Approximate values from a learned model for materials that may not exist:

At the ML-r2SCAN+rVV10 level, PtSm3O in Pnma shows a DOS at E_F with SOC of 0.68 per eV per atom. According to ML-r2SCAN+rVV10, HgBi4Te3 in P2/c has a DOS at E_F with SOC of 0.340 per eV per atom. According to ML-r2SCAN+rVV10, Nb2CTeSe in P3m1 has a DOS at E_F with SOC of 0.174 per eV per atom. At the ML-r²SCAN level, CuAg5Se4 in Immm shows a DOS at E_F with SOC of 0.442 per eV per atom.